Calculated results with some random noise added

At the approximate HSE06 hybrid DFT level, Ag on Zn's site next to N on O's site in wurtzite ZnO (space group P63mc) shows an acceptor level (0/−) above E<sub>v</sub> of 1.77 eV.
According to approximate HSE06 hybrid DFT, the O<sub>C</sub>–Ge<sub>C</sub> pair in diamond (C) has a complex binding energy for Ge<sub>C</sub><sup>×</sup> + O<sub>C</sub><sup>••</sup> → (Ge<sub>C</sub>-O<sub>C</sub>)<sup>••</sup> (energy cost of separating the pair) of 1.91 eV.
At the approximate r2SCAN meta-GGA level, Hf migration by the interstitial mechanism in BAs (space group F-43m) (zinc-blende, charge 0) shows a ΔE<sub>m</sub> for 3D migration of 2.28 eV.
According to approximate HSE06 hybrid DFT, vacancy-assisted diffusion of substitutional Ge on Al sites in θ-Al<sub>2</sub>O<sub>3</sub> (space group C2/m, no. 12) (doubly negative) has an energy barrier for migration along [0 1 0] of 3.25 eV.